crystal	symmetry	functional	mean linear thermal expansion at 300 K by r2SCAN [10⁻⁶/K]
Y(OH)S	Pnma	ML-r²SCAN, quasi-harmonic to first order	11